ZrZnAl2 (I4/mmm); ML-r²SCAN; ε$_{2}$^inter(1 eV): 18.6
Zr$_{3}$SiN (Cmcm, #63); ML-r²SCAN; ε$_{2}$^inter(1 eV): 27.6
Ca2SrRh9 (R-3m); ML-r²SCAN; ε$_{2}$^inter(1 eV): 56
MoGe$_{3}$ (molybdenum germanide) (Pm$\bar{3}$m, #221); ML-r²SCAN; ε$_{2}$^inter(1 eV): 28.7
Ca3Pt4Ge4 (Immm); ML-r²SCAN; ε$_{2}$^inter(1 eV): 31.6
Au$_{15}$Cu$_{10}$Sc$_{5}$Zr$_{6}$Hf$_{4}$ (P4/mmm, #123); ML-r²SCAN; ε$_{2}$^inter(1 eV): 34.1
CaInGe (Cmcm); ML-r²SCAN; ε$_{2}$^inter(1 eV): 27.3
Zr$_{5}$InBi$_{3}$ intermetallic (P6$_{3}$/mcm, #193); ML-r²SCAN; ε$_{2}$^inter(1 eV): 41.3
Pd$_{3}$PtAl intermetallic (C2/c, #15); ML-r²SCAN; ε$_{2}$^inter(1 eV): 44.3
Tc$_{4}$InTi$_{3}$SeN$_{2}$ (C2/m, #12); ML-r²SCAN; ε$_{2}$^inter(1 eV): 29.9
Ba$_{2}$LaAl$_{9}$ intermetallic (R$\bar{3}$m, #166); ML-r²SCAN; ε$_{2}$^inter(1 eV): 51.6
CeMn2C2 (cerium manganese carbide) (I4/mmm, no. 139); ML-r²SCAN; ε$_{2}$^inter(1 eV): 32.3
Mg$_{3}$Pd$_{2}$Si$_{7}$ (magnesium palladium silicide) (R$\bar{3}$m, #166); ML-r²SCAN; ε$_{2}$^inter(1 eV): 28.9
La2Au3Sn (Pmc21); ML-r²SCAN; ε$_{2}$^inter(1 eV): 33.2
Tl$_{5}$NpLa$_{4}$AsS$_{6}$ (P$\bar{3}$m1, #164); ML-r²SCAN+rVV10; ε$_{2}$^inter(1 eV): 7.0
Ce$_{2}$Al$_{3}$Au$_{12}$ intermetallic (P$\bar{3}$m1, #164); ML-r²SCAN; ε$_{2}$^inter(1 eV): 48.3
K$_{2}$UPuTe$_{4}$ (potassium uranium plutonium telluride) (P2/m, #10); ML-r²SCAN+rVV10; ε$_{2}$^inter(1 eV): 2.18
Pd$_{2}$Zn$_{3}$Cr intermetallic (C2/c, #15); ML-r²SCAN; ε$_{2}$^inter(1 eV): 38.5
WCoSb$_{2}$ (tungsten cobalt antimonide) (P6$_{3}$/mmc, #194); ML-r²SCAN; ε$_{2}$^inter(1 eV): 22.9
AuRuIn$_{7}$Sc$_{2}$La (P$\bar{3}$m1, #164); ML-r²SCAN; ε$_{2}$^inter(1 eV): 35.3
EuAg$_{2}$Si$_{2}$ (europium silver silicide) (I4/mmm, #139); ML-r²SCAN; ε$_{2}$^inter(1 eV): 23.1
ScMnB12 (P4/mmm); ML-r²SCAN; ε$_{2}$^inter(1 eV): 16.7
Y$_{3}$CuLa$_{2}$Ag$_{3}$ intermetallic (P$\bar{6}$2m, #189); ML-r²SCAN; ε$_{2}$^inter(1 eV): 37.1
SrMgAuGa$_{2}$ intermetallic (Imm2, #44); ML-r²SCAN; ε$_{2}$^inter(1 eV): 19.4
PdSi$_{4}$Se$_{5}$ (I4/mmm, #139); ML-r²SCAN+rVV10; ε$_{2}$^inter(1 eV): 20.0
Y10Zn2Ni3Pt (P63/mmc); ML-r²SCAN; ε$_{2}$^inter(1 eV): 38.4
Ru$_{2}$ZnSi (ruthenium zinc silicide) (Fm$\bar{3}$m, #225); ML-r²SCAN; ε$_{2}$^inter(1 eV): 6.5
Y$_{3}$Sb$_{2}$S (P$\bar{3}$m1, #164); ML-r²SCAN+rVV10; ε$_{2}$^inter(1 eV): 6.2
CaLa$_{2}$Ag$_{2}$ intermetallic (P4/mbm, #127); ML-r²SCAN; ε$_{2}$^inter(1 eV): 35.3
Co$_{4}$PtGa$_{5}$ intermetallic (P4/mmm, #123); ML-r²SCAN; ε$_{2}$^inter(1 eV): 22.2
Y$_{3}$Mg$_{3}$Zn$_{2}$Ta intermetallic (P$\bar{6}$2m, #189); ML-r²SCAN; ε$_{2}$^inter(1 eV): 38.0
Sc$_{2}$Nb$_{6}$CO (Fm$\bar{3}$m, #225); ML-r²SCAN; ε$_{2}$^inter(1 eV): 39.3